Surrogate-model predictions

crystal & functional & remark & result \\
\hline
TaRu (101) [P4/mmm]/Hf2Si (001) [I4/mcm] junction & estimated r2SCAN+rVV10 & - & work of interfacial separation 4.24 J/m² \\
Nb3Se4 (11-20) [P6_3/m]/CaAgAs (10-10) [P-62m] junction & estimated r2SCAN+rVV10 & this method failed a lab check: work of separation & work of interfacial separation 1.05 J/m² \\
MgAu (111) [Pm-3m]/Cu3Au (111) [Pm-3m] junction & estimated r2SCAN+rVV10 & - & work of interfacial separation 2.33 J/m² \\
Pm-3m UO3(100) on F-43m CdS(100) & estimated r2SCAN+rVV10 & - & work of interfacial separation 1.14 J/m² \\
Al (111) [Fm-3m]/AlF3 (01-12) [R-3c] junction & estimated r2SCAN+rVV10 & this method failed a lab check: work of separation & work of interfacial separation 0.34 J/m² \\
Pnma Ni3B(001) on I4/mmm In(001) & estimated r2SCAN+rVV10 & - & work of interfacial separation 2.8 J/m² \\
Pm-3m VTc(111) on I4/mmm VNi3(112) & estimated r2SCAN+rVV10 & - & work of interfacial separation 4.49 J/m² \\
WC (10-10) [P-6m2]/Co2FeGa (100) [Fm-3m] junction & estimated r2SCAN+rVV10 & - & work of interfacial separation 5.42 J/m² \\
Mo3Ge (100) [Pm-3n]/NbGe2 (10-10) [P6_222] junction & estimated r2SCAN+rVV10 & - & work of interfacial separation 4.14 J/m² \\
LaPd3 (110) [Pm-3m]/FeCo (110) [Pm-3m] junction & estimated r2SCAN+rVV10 & - & work of interfacial separation 3.35 J/m² \\
BaTe2 (112) [I4/mcm]/Sr2Nb2O7 (010) [Cmc2_1] junction & estimated r2SCAN+rVV10 & - & work of interfacial separation 0.56 J/m² \\
Cu2ZnSnS4 (001) [I-4]/XeIF7 (001) [I4/m] junction & estimated r2SCAN+rVV10 & - & work of interfacial separation 0.41 J/m² \\
Be (0001) [P6_3/mmc]/LaZn5 (11-21) [P6/mmm] junction & estimated r2SCAN+rVV10 & - & work of interfacial separation 2.38 J/m² \\
YZn (110) [Pm-3m]/Pd (110) [Fm-3m] junction & estimated r2SCAN+rVV10 & - & work of interfacial separation 4.33 J/m² \\
Sn(100) on PdSi(011) (MnP structure) & estimated r2SCAN+rVV10 & this method has passed no lab check, and failed one on pairs that react & work of separation (WoS) 1.55 J/m² \\
Zr2Si (101) [I4/mcm]/YSi2 (11-20) [P6/mmm] junction & estimated r2SCAN+rVV10 & - & work of interfacial separation 2.65 J/m² \\